Estimates, from a fitted model

For each compound: ML-estimated band gap [eV]; ML-estimated static permittivity; ML-estimated polycrystalline bulk modulus [GPa]
ZrHg3O2Cl6, 3.31 13.7 24.5
GeMo3Se8, 1.04 13.5 48.5
SrSe0.08O1.92, 3.69 12.2 88
Cs2CdGe2O6, 4.18 8.2 51
Ca0.75Mg0.25Zn2O3, 3.71 10.1 112
Tl2Mg3Te4, 1.84 21.0 24.4
YCdAgSe3, 1.87 13.4 52
K4Mo5O17, 3.65 8.0 26.6
F2S3Sr2Ti, 1.60 21.6 57
Cs6Mg3Si9Os2Se28, 1.65 8.3 21.9
MoPdSe4, 0.86 12.0 28.6
Al0.67Ga0.33P, 2.43 10.2 88
Cs0.95Rb0.05EuBr3, 2.89 6.5 16.8
Na6InAg3Te4S2, 1.68 12.2 28.3
hexagonal BrHg3PSe4 (space group No. 186), 2.26 19.9 28.7
In0.9Ga0.1AlN2, 2.95 10.4 167